Hf2B (Pmn21) by ML-r2SCAN -> elastic modulus c44 108 GPa
V2Cr3Fe9BMo7 (P-6m2) by ML-r2SCAN -> elastic modulus c44 91 GPa
SrIrZn3 (Pm-3m) by ML-r2SCAN -> elastic modulus c44 12 GPa
Ni2PtO4 (Imm2) by ML-r2SCAN+U -> elastic modulus c44 62 GPa